Surrogate-model predictions for possibly hypothetical materials (not calculations).

With ML-r²SCAN, we obtain for the (001) Li3Ga8 surface (#2) an E_surf of 0.63 J/m².